These calculated values have been blurred a little, so none is exact.

Within the approximate HSE06 approximation, the binding energy of the complex (positive = bound) for neutral defects for a calcium atom occupying an aluminum lattice site next to a gallium atom occupying an aluminum lattice site in alpha-Al2O3 (#167) takes the value about 0.01 eV.
If approximate r2SCAN is used for W migration by the vacancy mechanism in TiC (Fm-3m, rock-salt, on Ti's site, paired with a vacancy of Ti) (remark: The C atoms round a vacancy of Ti can bond to each other in many ways, of which a search meets only some), the resulting E_mig for 3D diffusion is about 6.9 eV.
The approximate r2SCAN data give the metastable double donor level (1+/2+) above E_v for a nitrogen atom occupying an oxygen lattice site next to a silicon atom occupying a lanthanum lattice site in hexagonal La2O3 as 1.04 eV.
Evaluating the metastable triple acceptor level (3−/2−) above E_v for a germanium atom occupying an yttrium lattice site next to a germanium atom occupying an yttrium lattice site in cubic Y2O3 (#206) with approximate HSE06 gives about 5.28 eV.
For a system consisting of migration of the O_S–V_S pair in bulk 2H-MoS2 (#194, q = 0) (remark: At the highest saddle the closed shell isn't the lowest electronic state; If the spin changes on the way, to 2 unpaired electrons, the barrier in r2SCAN could be as low as 2.74 eV; If the spin changes on the way, to 2 unpaired electrons, the barrier in HSE06 could be as low as 2.54 eV), the approximate HSE06 2D migration barrier in the (0 0 1) plane is about 3.6 eV.
For the metastable donor level (0/1+) above E_v for an oxygen-site vacancy in zircon-type HfSiO4, the approximate HSE06 value is about 3.0 eV.
For N on O's site next to a vacancy of O in hexagonal La2O3 (P-3m1) (remark: a level of N_O–v_O may be missing), the metastable transition level (4+/5+) below E_c at the approximate HSE06 level of theory is 3.7 eV.
